ML estimates for materials that may not exist (not calculations):

formula; symmetry; system; method; result
Nb2O8Pd3(211) surface; Pbam; -; an ML model of the study of adsorption in HSE06 (starting from r²SCAN+rVV10's structures); HSE06 adsorption energy of CO -1.56 eV
GaSSi(0001) surface; R-3m; -; ML-r2SCAN; r²SCAN ΔE_ads(F) 1.55 eV
Fe3Sb4(0001) surface; P6/mmm; -; ML-RPBE; adsorption energy of atomic carbon at the GGA-RPBE level 3.21 eV
Al2FeLaZn(113) surface; P4/mmm; -; ML-RPBE; adsorption energy of atomic oxygen at the GGA-RPBE level -1.89 eV
PtSb2Ti5(103) surface; I4/mcm; -; ML-RPBE; ΔE_ads(OH) at the RPBE level -2.19 eV
AlEr4S2(010) surface; Cmcm; -; ML-r2SCAN; r²SCAN ΔE_ads(Cl) -3.38 eV
Ti2NbSi6; C222; (010) surface; an ML model of the study of adsorption in HSE06+D4 (starting from r²SCAN's structures); E_ads(O) from HSE06+D4 -1.44 eV
Ga2Ru2Y(10-10) surface; P63/mmc; -; an ML model of the study of adsorption in HSE06 (starting from r²SCAN+rVV10's structures); HSE06 adsorption energy of CO -2.19 eV
Cr4InLiO8(110) surface; F-43m; -; ML-r2SCAN; *OH adsorption energy ΔE from r2SCAN -0.96 eV
FeRhSc2(111) surface; Fm-3m; -; ML-RPBE; adsorption energy of atomic chlorine at the GGA-RPBE level -2.35 eV
Hf3ScSi4(001) surface; Pmm2; -; an ML model of the study of adsorption in HSE06+D4 (starting from r²SCAN's structures); E_ads(Cl) from HSE06+D4 -2.36 eV
CuRh3Sc4(112) surface; P4/mmm; -; ML-RPBE; adsorption energy of atomic carbon at the GGA-RPBE level 2.07 eV
Hf4VIr3; I4/mmm; (110) surface; an ML model of the study of adsorption in HSE06 (starting from r²SCAN's structures); DFT-HSE06 adsorption energy of atomic hydrogen -1.12 eV
N2TeZr2(0001) surface; P63/mmc; -; an ML model of the study of adsorption in HSE06+D4 (starting from r²SCAN's structures); E_ads(H) from HSE06+D4 -0.30 eV
Al4MoNi4(301) surface; I4/mmm; -; ML-r2SCAN; r²SCAN ΔE_ads(O) -1.45 eV
CuMg26Ni3(112) surface; P4mm; -; ML-RPBE; adsorption energy of atomic oxygen at the GGA-RPBE level -1.81 eV
La9TmGe2Pt3Rh10; Pnma; (120) surface; an ML model of the study of adsorption in HSE06+D4 (starting from r²SCAN+rVV10's structures); ΔE_ads(CO) at the HSE06-D4 level -2.43 eV
CaPdBi; Pnma; (001) surface; ML-RPBE; adsorption energy of atomic hydrogen at the GGA-RPBE level 0.00 eV
RhZnGe; P21/m; (100) surface; ML-r2SCAN; r²SCAN ΔE_ads(H) -0.09 eV
austenitic GaMnNi2(110) surface; -; -; ML-RPBE; ΔE_ads(CH3) at the RPBE level 0.77 eV
Ag2Ge4In3(021) surface; Cmce; -; an ML model of the study of adsorption in HSE06+D4 (starting from r²SCAN's structures); E_ads(F) from HSE06+D4 -0.68 eV
double perovskite barium indium niobate(111) surface; -; -; an ML model of the study of adsorption in HSE06 (starting from r²SCAN's structures); DFT-HSE06 adsorption energy of atomic hydrogen -0.68 eV
CuIr3Zn4(114) surface; I4/mmm; -; an ML model of the study of adsorption in HSE06 (starting from r²SCAN's structures); DFT-HSE06 adsorption energy of atomic hydrogen -0.86 eV
CaGa3Ir(110) surface; Pm-3m; -; an ML model of the study of adsorption in HSE06+D4 (starting from r²SCAN's structures); E_ads(S) from HSE06+D4 -2.20 eV